{"formula": "GaZnAsS", "sg": "Pmn2₁", "xc": "ML-r2SCAN+rVV10", "electron effective mass for density of states calculations [mₑ]": 0.12}
{"formula": "Hf3Rh", "sg": "Cmmm", "xc": "ML-DFT (r2SCAN)", "product of resistivity and electron mean free path along the most favourable axis [×10⁻¹⁶ Ω m²]": 10}
{"formula": "Ag₃H₁₃C₁₃SeN₆Cl₂", "sg": "P1̄", "xc": "ML-r2SCAN+rVV10", "cell volume per atom [Å^3/atom]": 12}
{"formula": "Re(0001) bonded to delafossite-structured PtCoO₂(112̄0)", "xc": "ML-r2SCAN+rVV10", "remark": "this method failed a lab check", "equilibrium contact angle [°]": 87}
{"formula": "Al6InGaB4W3", "sg": "P1", "xc": "ML-DFT (r2SCAN)", "transverse wave speed cT [km/s]": 3.6}
{"formula": "SnS₂(0001) (P3̄m1)/Cu₃TaS₄(110) (P4̄3m) heterostructure", "xc": "ML-r2SCAN+rVV10 with HSE06 band edges", "band offset CBM(film) − CBM(substrate) [eV]": -2.0}
{"formula": "Al₄Ir₅Mn", "sg": "P4/mmm", "xc": "ML-DFT (r2SCAN)", "Poisson coefficient": 0.27}
{"formula": "BaCuHf4O10", "sg": "P4/ncc", "xc": "ML-DFT (r2SCAN)", "conduction-band effective mass parallel to the ab plane [mₑ]": 12}
{"formula": "MgZnGeO4", "sg": "Pnma", "xc": "ML-DFT (r2SCAN)", "estimated minimum direct band gap [eV]": 3.2}
{"formula": "SnZnAsP", "sg": "Cc", "xc": "ML-DFT (r2SCAN)", "largest piezoelectric shear constant d [pC/N]": 1.4}
{"formula": "BaTiWO6", "sg": "P312", "case": "at 300 K", "xc": "ML-DFT (r2SCAN)", "median MFP of heat-carrying phonons [nm]": 10}
{"formula": "Sc8Se3", "sg": "R-3m", "xc": "ML-rev-vdW-DF2", "total magnetic moment per atom [μB per atom]": 0.00}
{"formula": "Ca2Ti4N5", "sg": "I4/mmm", "xc": "ML-DFT (r2SCAN)", "interband ε2 at 3 eV": 4.6}
{"formula": "In0.5Al0.5As/GaAs0.5625P0.4375 on In0.5Ga0.5P(001)", "xc": "ML-HSE06 + spin-orbit coupling", "estimated bandgap of the first layer [eV]": 1.5}
{"formula": "Hf₄AuC₂Ga", "sg": "P6̄m2", "xc": "ML-DFT (r2SCAN)", "bulk resistivity × electron mean free path [×10⁻¹⁶ Ω m²]": 15}
{"formula": "Zr₂B₅", "sg": "P2₁/c", "xc": "ML-DFT (r2SCAN)", "C44 [GPa]": 220}
{"formula": "Ag₂Hf₃", "sg": "I4/mmm", "xc": "ML-DFT (r2SCAN)", "T_vis of a 10 nm film [%]": 23}
{"formula": "LaSi₃N₅", "sg": "P2₁2₁2₁", "xc": "ML-r2SCAN shifted to the HSE06 gap", "birefringence at a wavelength of 589 nm": 0.024}
{"formula": "Ca₂O₄GaGe₃", "sg": "P4̄m2", "xc": "ML-DFT (r2SCAN)", "C12 [GPa]": 64}
{"formula": "Tm3Hf5Nb3Co3Si4", "sg": "R3m", "xc": "ML-DFT (r2SCAN)", "bulk resistivity × electron mean free path [×10⁻¹⁶ Ω m²]": 31}
{"formula": "Ir₂MoCrTl₂O₁₂", "sg": "Pm", "xc": "ML-DFT (r2SCAN)", "spectral reflectance R(λ) at 450 nm [%]": 24}
{"formula": "Sr2AgAu3Ge4", "sg": "P-4m2", "xc": "ML-DFT (r2SCAN)", "bulk resistivity × electron mean free path [×10⁻¹⁶ Ω m²]": 16}
{"formula": "MnZrO₄", "sg": "I4₁/amd", "xc": "ML-DFT (r2SCAN)", "total magnetic moment per atom [μB per atom]": 0.00}
{"formula": "Zn₅Cu₅Sr₂", "sg": "Pmmm", "xc": "ML-DFT (r2SCAN)", "interband ε2 at 3 eV": 5.6}
{"formula": "Ag₃Mg₈La", "sg": "Imm2", "xc": "ML-DFT (r2SCAN)", "volume-specific absorption cross-section σ_abs/V of a small sphere in H₂O (400–700 nm) [μm²/μm³]": 19}
{"formula": "Sc₇Zn₂Si₃Pt₃", "sg": "P2₁/c", "xc": "ML-DFT (r2SCAN)", "bulk resistivity × electron mean free path [×10⁻¹⁶ Ω m²]": 29}
{"formula": "Au₆Pt₃ErBa₁₆", "sg": "C2/m", "xc": "ML-DFT (r2SCAN)", "spectral reflectance R(λ) at 650 nm [%]": 59}
{"formula": "Mg₄Ge₈PdRu₂Rh₂", "sg": "P6̄2m", "xc": "ML-DFT (r2SCAN)", "root mean square (RMS) electron velocity on the Fermi surface [×10⁵ m/s]": 4.9}
{"formula": "PtNi₄Dy", "sg": "F4̄3m", "xc": "ML-DFT (r2SCAN)", "Poisson coefficient": 0.31}
{"formula": "NiSr₇O₈", "sg": "R3̄m", "xc": "ML-r2SCAN+U", "Young's modulus E [GPa]": 144}
{"formula": "YLiSe₂", "sg": "R3̄m", "case": "(101̄1) slab", "xc": "ML-r2SCAN+rVV10", "average surface stress (fxx + fyy)/2 (positive in tension) [N/m]": 0.0}
{"formula": "HoMg(100) (Pm3̄m) deposited on GaP(110) (F4̄3m), coincidence cell 2", "xc": "ML-r2SCAN+rVV10 with HSE06 band edges", "remark": "this method failed a lab check; 4f levels left out", "p-type SBH [eV]": 1.0}